Machine-learning estimates, not calculations

Formula & Space group & Case & Theory & Remark & Result \\
\hline
wurtzite ZnO & #186 & Mg–P defect pair (Mg$_{\mathrm{Zn}}$–P$_{\mathrm{O}}$) & ML-estimated hybrid DFT (HSE06) & - & E$_b$ (neutral defects, > 0 is attractive) -0.2 eV \\
CuAu-I ordered In$_{0.5}$Ga$_{0.5}$As & #115 & Al–Mo defect pair (Al$_{\mathrm{Ga}}$–Mo$_{\mathrm{In}}$), ordered mixed crystal & surrogate hybrid DFT (HSE06) & - & E$_b$ (neutral defects, > 0 is attractive) 0.01 eV \\
4H-SiC & - & In–Zn defect pair (In$_{\mathrm{C}}$–Zn$_{\mathrm{C}}$) & surrogate hybrid DFT (HSE06) & shallow levels aren't counted & triple acceptor level (-2/-3) above E$_v$ 2.78 eV \\
monoclinic HfO$_2$ & #14 & Ca–Re defect pair (Ca$_{\mathrm{Hf}}$–Re$_{\mathrm{Hf}}$) & ML-hybrid DFT (HSE06) & - & E$_b$ ((Ca$_{\mathrm{Hf}}$-Re$_{\mathrm{Hf}}$)$^{+3}$ formed from Ca$_{\mathrm{Hf}}^{0}$ + Re$_{\mathrm{Hf}}^{+3}$, > 0 is attractive) 0.18 eV \\
beta-Ga$_2$O$_3$ & #12 & Cd–F defect pair (Cd$_{\mathrm{Ga}}$–F$_{\mathrm{O}}$) & surrogate hybrid DFT (HSE06) & shallow levels aren't counted & donor level (+1/0) above E$_v$ 0.53 eV \\
θ-Al$_2$O$_3$ & - & Sr–N defect pair (Sr$_{\mathrm{Al}}$–N$_{\mathrm{i}}$) & ML-estimated hybrid DFT (HSE06) & - & E$_b$ ((Sr$_{\mathrm{Al}}$-N$_{\mathrm{i}}$)$^{+1}$ formed from Sr$_{\mathrm{Al}}^{0}$ + N$_{\mathrm{i}}^{+1}$, > 0 is attractive) 1.36 eV \\
wurtzite AlN & - & Ge$_{\mathrm{i}}$ diffusion, q=+2 & ML-estimated DFT (r2SCAN) & - & migration barrier 1.04 eV \\
diamond cubic Si & - & Fe–Si defect pair (Fe$_{\mathrm{i}}$–Si$_{\mathrm{i}}$) & surrogate hybrid DFT (HSE06) & - & E$_b$ (neutral defects, > 0 is attractive) 1.55 eV \\
ordered Hf$_{0.5}$Zr$_{0.5}$O$_2$ & #7 & Ga–P defect pair (Ga$_{\mathrm{Hf}}$–P$_{\mathrm{O}}$), ordered mixed crystal & estimated hybrid DFT (HSE06) & - & E$_b$ (neutral defects, > 0 is attractive) 3.36 eV \\
zinc-blende GaP & #216 & Sn–O defect pair (Sn$_{\mathrm{Ga}}$–O$_{\mathrm{i}}$) & ML-hybrid DFT (HSE06) & - & E$_b$ ((Sn$_{\mathrm{Ga}}$-O$_{\mathrm{i}}$)$^{+1}$ formed from Sn$_{\mathrm{Ga}}^{+1}$ + O$_{\mathrm{i}}^{0}$, > 0 is attractive) -0.01 eV \\
zinc-blende Si$_{0.5}$Ge$_{0.5}$ & - & O–Sn defect pair (O$_{\mathrm{Ge}}$–Sn$_{\mathrm{Si}}$), ordered mixed crystal & estimated hybrid DFT (HSE06) & shallow levels aren't counted & double donor level (+2/+1) below E$_c$ 0.95 eV \\
α-quartz GeO2 & P3121 & Zn on Ge's site next to a vacancy of Ge & ML-hybrid DFT (HSE06) & - & E$_b$ (neutral defects, > 0 is attractive) 2.31 eV \\
α-quartz SiO$_2$ & - & Be–Ge defect pair (Be$_{\mathrm{Si}}$–Ge$_{\mathrm{Si}}$) & surrogate hybrid DFT (HSE06) & - & E$_b$ ((Be$_{\mathrm{Si}}$-Ge$_{\mathrm{Si}}$)$^{+1}$ formed from Be$_{\mathrm{Si}}^{+1}$ + Ge$_{\mathrm{Si}}^{0}$, > 0 is attractive) 0.29 eV \\
wurtzite GaN & - & Sr–vacancy pair moving on the Ga sublattice, q=-4 & surrogate hybrid DFT (HSE06) & - & migration barrier 2.64 eV \\
InGaZnO$_4$ & #10 & Mg–Sc defect pair (Mg$_{\mathrm{Zn}}$–Sc$_{\mathrm{Ga}}$), ordered mixed crystal & estimated hybrid DFT (HSE06) & - & E$_b$ ((Mg$_{\mathrm{Zn}}$-Sc$_{\mathrm{Ga}}$)$^{0}$ formed from Mg$_{\mathrm{Zn}}^{0}$ + Sc$_{\mathrm{Ga}}^{0}$, > 0 is attractive) 0.02 eV \\
monoclinic ZrO$_2$ & #14 & Al–S defect pair (Al$_{\mathrm{Zr}}$–S$_{\mathrm{O}}$) & surrogate hybrid DFT (HSE06) & - & E$_b$ (neutral defects, > 0 is attractive) 2.12 eV \\
cubic In$_2$O$_3$ & - & B–C defect pair (B$_{\mathrm{In}}$–C$_{\mathrm{i}}$) & ML-predicted hybrid DFT (HSE06) & shallow levels aren't counted & transition level (+4/+2) above E$_v$ 1.7 eV \\
Si2N2O & Cmc21 & C on N's site next to Cd on Si's site & ML-estimated hybrid DFT (HSE06) & - & E$_b$ (neutral defects, > 0 is attractive) 1.16 eV \\
BN & F-43m & La migration by the interstitial mechanism, zinc-blende, charge +3 & surrogate DFT (r2SCAN) & - & migration barrier 3.06 eV \\
rhombohedral LiTaO$_3$ & - & Lu$_{\mathrm{i}}$ diffusion, q=+3 & estimated DFT (r2SCAN) & - & migration barrier 2.86 eV \\
HfSiO$_4$ & #141 & C–Ta defect pair (C$_{\mathrm{Hf}}$–Ta$_{\mathrm{Si}}$) & surrogate hybrid DFT (HSE06) & - & E$_b$ ((C$_{\mathrm{Hf}}$-Ta$_{\mathrm{Si}}$)$^{-2}$ formed from C$_{\mathrm{Hf}}^{-2}$ + Ta$_{\mathrm{Si}}^{0}$, > 0 is attractive) 2.45 eV \\
cubic diamond (C) & - & Ru–vacancy defect pair (Ru$_{\mathrm{C}}$–V$_{\mathrm{C}}$) & ML-estimated hybrid DFT (HSE06) & - & E$_b$ (Fermi energy at mid-gap, > 0 is attractive) 9.63 eV \\